# A fitted model's guesses for known or invented materials

* Se₂S (No. 13): ML-r2SCAN+rVV10 isotope-pure κ_ph at T = 300 K, averaged over directions (BTE, r2SCAN) 1.22 W/mK
* amorphous Ni46W54: ML-r2SCAN meta-GGA (remark: a learned potential made the glass) ΔE_f 0.24 eV/atom
* potassium vanadium fluoride (K₆VF₁₂) (No. 148): ML-r2SCAN+U formation energy from the elements -2.81 eV/atom
* I4mm BaSrTi2O6(110) [perovskite (100)] on Cmcm SnSe(010): ML-r2SCAN+rVV10 (remark: this method failed a lab check) ideal work of separation 0.61 J m⁻²